Surrogate-model predictions:

With ML-DFT (r2SCAN), we obtain for SrRh2(P2O7)2 (space group P-1) (at 300 K) a heat capacity weighted anharmonic linewidth percent of frequency of 2.02.
With ML-DFT (r2SCAN), we obtain for BaRh2(As2O7)2 (space group P-1) (at 300 K) a heat capacity weighted anharmonic linewidth percent of frequency of 1.73.
Calculations on Ba3As2S6 (space group C2/c) (calculated at 300 K) with ML-r2SCAN+rVV10 yield a heat capacity weighted anharmonic linewidth percent of frequency of 3.47.
Calculations on Na4NpS5 (sodium neptunium sulfide) (space group I4/m) (calculated at 300 K) with ML-DFT (r2SCAN) yield a heat capacity weighted anharmonic linewidth percent of frequency of 4.10.
Calculations on Ba5GeSe4 (space group I4/mmm) (calculated at 300 K) with ML-r2SCAN+rVV10 yield a heat capacity weighted anharmonic linewidth percent of frequency of 1.71.
Calculations on CsNaO (space group P4/nmm) (at 300 K) with ML-r2SCAN+rVV10 yield a heat capacity weighted anharmonic linewidth percent of frequency of 5.55.
With ML-DFT (r2SCAN), we obtain for ErNp2Bi8Cl11 (erbium neptunium bismuth chloride) (space group C2/c) (calculated at 300 K) a heat capacity weighted anharmonic linewidth percent of frequency of 4.23.
With ML-r2SCAN+U, we obtain for Zn2MnTeO6 (space group C2/c) (calculated at 300 K) a heat capacity weighted anharmonic linewidth percent of frequency of 1.81.
Calculations on TlBS3 (space group P21/c) (calculated at 300 K) with ML-DFT (r2SCAN) yield a heat capacity weighted anharmonic linewidth percent of frequency of 5.82.
With ML-r2SCAN+rVV10, we obtain for Sr2Ca4Hg3Te9 (strontium calcium mercury telluride) (space group Pnma) (calculated at 300 K) a heat capacity weighted anharmonic linewidth percent of frequency of 5.13.
With ML-DFT (r2SCAN), we obtain for Sc3Tl2In3S10 (scandium thallium indium sulfide) (space group P1) (calculated at 300 K) a heat capacity weighted anharmonic linewidth percent of frequency of 5.64.
With ML-r2SCAN+rVV10, we obtain for BaYAuTe3 (space group Cmcm) (at 300 K) a heat capacity weighted anharmonic linewidth percent of frequency of 3.66.
Calculations on MgNiSe3O8 (space group C2/c) (calculated at 300 K) with ML-DFT (r2SCAN) yield a heat capacity weighted anharmonic linewidth percent of frequency of 2.31.
With ML-r2SCAN+U, we obtain for MgV3O8 (magnesium vanadium oxide) (space group Cm) (calculated at 300 K) a heat capacity weighted anharmonic linewidth percent of frequency of 3.48.
With ML-DFT (r2SCAN), we obtain for La6TeO12 (space group R-3) (calculated at 300 K) a heat capacity weighted anharmonic linewidth percent of frequency of 2.27.
Calculations on AgGaSeTe (space group I212121) (at 300 K) with ML-DFT (r2SCAN) yield a heat capacity weighted anharmonic linewidth percent of frequency of 5.93.
With ML-r2SCAN+rVV10, we obtain for GaS2 (gallium sulfide) (space group P-1) (calculated at 300 K) a heat capacity weighted anharmonic linewidth percent of frequency of 1.56.
Calculations on CuGa2AsS2 (space group I-4m2) (calculated at 300 K) with ML-DFT (r2SCAN) yield a heat capacity weighted anharmonic linewidth percent of frequency of 1.78.
With ML-DFT (r2SCAN), we obtain for Cs2LiLa(BO3)2 (space group Pbcm) (calculated at 300 K) a heat capacity weighted anharmonic linewidth percent of frequency of 5.03.
Calculations on sodium cyanamide (Na2CN2) (space group C2/m) (calculated at 300 K) with ML-DFT (r2SCAN) yield a heat capacity weighted anharmonic linewidth percent of frequency of 3.43.
Calculations on LiPuV2NiO9 (space group C2/m) (calculated at 300 K) with ML-r2SCAN+U yield a heat capacity weighted anharmonic linewidth percent of frequency of 3.16.
With ML-r2SCAN+U, we obtain for LiNb(PO4)Cl (space group P1) (calculated at 300 K) a heat capacity weighted anharmonic linewidth percent of frequency of 3.30.
Calculations on Pt2GeO6 (space group C2/m) (calculated at 300 K) with ML-r2SCAN+rVV10 yield a heat capacity weighted anharmonic linewidth percent of frequency of 0.52.
With ML-DFT (r2SCAN), we obtain for La2OSeF2 (space group P63/m) (calculated at 300 K) a heat capacity weighted anharmonic linewidth percent of frequency of 2.05.
With ML-DFT (r2SCAN), we obtain for neodymium diselenide (NdSe2) (space group P21/c) (calculated at 300 K) a heat capacity weighted anharmonic linewidth percent of frequency of 1.42.
Calculations on LaNbF7 (lanthanum niobium fluoride) (space group P-1) (calculated at 300 K) with ML-r2SCAN+U yield a heat capacity weighted anharmonic linewidth percent of frequency of 7.05.
Calculations on Ag3VTe4 (space group P-43m) (at 300 K) with ML-r2SCAN+rVV10 yield a heat capacity weighted anharmonic linewidth percent of frequency of 2.84.
With ML-r2SCAN+U, we obtain for Mn3Re4Mo2P4O31 (space group Pnc2) (calculated at 300 K) a heat capacity weighted anharmonic linewidth percent of frequency of 4.42.
Calculations on Ho2SnS5 (space group Pnma) (at 300 K) with ML-DFT (r2SCAN) yield a heat capacity weighted anharmonic linewidth percent of frequency of 1.95.
With ML-DFT (r2SCAN), we obtain for C11H9Cl2NO5 (space group P-1) (calculated at 300 K) a heat capacity weighted anharmonic linewidth percent of frequency of 4.81.
With ML-r2SCAN+rVV10, we obtain for SbSiS3 (space group R-3) (calculated at 300 K) a heat capacity weighted anharmonic linewidth percent of frequency of 4.66.
Calculations on tantalum oxide trifluoride (TaOF3) (space group Cmce) (calculated at 300 K) with ML-r2SCAN+rVV10 yield a heat capacity weighted anharmonic linewidth percent of frequency of 3.25.